Surrogate-model predictions

When I4/mmm HfH2(101) on P-31c Ti6O(0001) is calculated with ML-r²SCAN+rVV10, the ideal work of separation (W_sep) is 3.5 J/m^2. We ran ML-r²SCAN+rVV10 on HfW₂(100)/argon(111) (remark: this method failed a lab check: work of separation) and found that its ideal work of separation (W_sep) is 0.3 J/m^2. When HfIr₃(100)/thallium indium disulfide (101̄2) is calculated with ML-r²SCAN+rVV10 (remark: this method failed a lab check: work of separation), the ideal work of separation (W_sep) is 2.5 J/m^2. When YAg(100)/SrMg(110) is calculated with ML-r²SCAN+rVV10, the ideal work of separation (W_sep) is 1.7 J/m^2. We ran ML-r²SCAN+rVV10 on P4/mmm CuAu(110) on Fm-3m LaSb(100) and found that its ideal work of separation (W_sep) is 1.7 J/m^2. We ran ML-r²SCAN+rVV10 on pentaniobium trisilicide (110)/chromium aluminum carbide (0001) and found that its ideal work of separation (W_sep) is 4.8 J/m^2. When Fm-3m CoSi2(110) on Pm-3m LaPb3(100) is calculated with ML-r²SCAN+rVV10, the ideal work of separation (W_sep) is 2.1 J/m^2. We ran ML-r²SCAN+rVV10 on copper gallium sulfide (101)/SrZn₂P₂(101̄1) and found that its ideal work of separation (W_sep) is 0.7 J/m^2. When P63/mmc TaS2(0001) on C2/m MnPS3(001) is calculated with ML-r²SCAN+rVV10 (remark: this method failed a lab check: work of separation), the ideal work of separation (W_sep) is 0.3 J/m^2. We ran ML-r²SCAN+rVV10 on Cmcm TiSi2(010) on Pm-3m MgAg(100) and found that its ideal work of separation (W_sep) is 2.1 J/m^2. We ran ML-r²SCAN+rVV10 on ScNi₂(110)/tantalum phosphide (001) and found that its ideal work of separation (W_sep) is 5.1 J/m^2. When Ba₂ZnBi₂(010)/Sr₂GeSe₄(010) is calculated with ML-r²SCAN+rVV10, the ideal work of separation (W_sep) is 0.6 J/m^2. When I4/mmm WSi2(101) on Pnma Sr2Sn(001) is calculated with ML-r²SCAN+rVV10 (remark: this method failed a lab check: work of separation), the ideal work of separation (W_sep) is 1.6 J/m^2. When monoclinic molybdenum dioxide (101̄)/antimony triiodide (101̄1) is calculated with ML-r²SCAN+rVV10 (remark: this method failed a lab check: work of separation), the ideal work of separation (W_sep) is 0.3 J/m^2. We ran ML-r²SCAN+rVV10 on calcium hexafluoroplatinate (011̄2)/lanthanum ferrite (100) and found that its ideal work of separation (W_sep) is 1.2 J/m^2. When scandium diboride (0001)/platinum(100) is calculated with ML-r²SCAN+rVV10, the ideal work of separation (W_sep) is 6.3 J/m^2. We ran ML-r²SCAN+rVV10 on I4/mcm V5Si3(100) on Fm-3m Ir(111) and found that its ideal work of separation (W_sep) is 5.6 J/m^2. We ran ML-r²SCAN+rVV10 on magnesium(0001)/copper dialuminide (211) and found that its ideal work of separation (W_sep) is 1.7 J/m^2. When iridium(110)/indium monotelluride (111) is calculated with ML-r²SCAN+rVV10, the ideal work of separation (W_sep) is 2.9 J/m^2. We ran ML-r²SCAN+rVV10 on indium(110)/nickel(111) and found that its ideal work of separation (W_sep) is 2.6 J/m^2. When cobalt monosilicide (100)/nickel(111) is calculated with ML-r²SCAN+rVV10, the ideal work of separation (W_sep) is 3.9 J/m^2. We ran ML-r²SCAN+rVV10 on strontium oxide (100)/osmium diphosphide (101) and found that its ideal work of separation (W_sep) is 1 J/m^2. When hexagonal niobium nitride (101̄0)/iron monosilicide (100) is calculated with ML-r²SCAN+rVV10 (remark: this method failed a lab check: work of separation), the ideal work of separation (W_sep) is 2.6 J/m^2. When P-3m1 Co2AlSi2(01-11) on Fd-3m LaRu2(110) is calculated with ML-r²SCAN+rVV10, the ideal work of separation (W_sep) is 3.7 J/m^2.